Estimated by a model fitted to DFT

[surrogate HSE06] polar orthorhombic HfO2, Zr on the Hf site beside Se at an O site: energy lowering upon pairing, Se_O(+6) + Zr_Hf(0) → Se_O–Zr_Hf(+6) = 0.07 eV